TaIr3–CdZnTe2(110) interface / ML-r2SCAN with HSE06 band edges (remark: this method failed a lab check) / n-SBH 0.53 eV
Nb2Se3 on β-Ga2O3(001) / ML-r2SCAN with HSE06 band edges (remark: this method failed a lab check) / n-SBH 0.31 eV